Estimates, from a fitted model

For each compound: ML-estimated modulus of compression [GPa]; ML-estimated ΔH_f [eV/atom]
EuSe0.8S0.2 = 52, -2.34
Mn0.97Cr0.03N = 168, -0.47
Ba3Sc2O5Se = 88, -3.32
Li0.96Mn0.04 = 13.9, 0.01
ZrNbTiMn = 127, -0.10
SrZn2TeGe2O9 = 63, -1.97
Sr2Mn3O8 (C2/m, No. 12) = 129, -2.42
NdCoGa3 = 92, -0.57
Mg0.88Co2.12Se4 (Fd-3m, No. 227) = 79, -0.57
ZrCo0.96Fe0.04 = 143, -0.40
Na2Se2O3 = 31.8, -1.27
HfGa2O5 = 170, -2.81
I-4 BeAl2S4 = 73, -1.32